Estimates, from a fitted model

# ML-estimated fundamental band gap [electron-volts]; ML-estimated formation enthalpy per atom [eV/atom]
Bi6MoO12: 2.7, -1.4
FeS3Y: 0.8, -1.5
PrSbO4: 3.8, -2.6
BaZnTe3O9: 3.2, -1.6
LiBa2Al(CN2)4: 4.3, -0.73
Cs2Ga2O5: 4.1, -1.9
IrSe3Te6: 0.68, -0.12
Cs3Nb2Ge0.2As0.8Se11: 1.4, -0.8
Cs0.04Rb0.96YbSe2: 2.1, -1.8
LiSbTl1.2Te0.8: 0.47, -0.43
Si3BI3N4: 4.4, -0.9
Al0.86In3.14Sb3As: 0.51, -0.21
Pd0.92In0.08Se2: 0.74, -0.30
Cs2AgBiBr4.52I1.48: 2.2, -1.2
GePt2S6: 1.4, -0.43
Dy4AlBS9: 2.7, -1.9
InSb0.01P0.99: 1.3, -0.35
K3LuF6: 9.6, -3.6
BeGeP2: 1.8, -0.36
MgO0.02Se0.98: 4.7, -1.5
Cd4Bi2I3: 1.5, -0.36
K2CdGeS4: 3.3, -1.0
NiF1.5H0.5: 3.3, -1.5
Gd0.1Sm0.9CuS2 (P2_1/c): 2.1, -1.6
Ho3AlS6: 3.0, -2.1
Li2CdBr4: 4.6, -1.5
Cs2Ti0.67Sn0.33I6: 1.0, -1.2
AlCrSeS6: 1.5, -0.68
Al0.01Ga0.99Sb: 0.72, -0.22
Bi2Te0.9S0.1Se2: 0.28, -0.26
Ca5H10C4O18: 6.8, -2.0
La3Mo0.1W0.9Cl3O6 (P6_3/m): 3.7, -3.1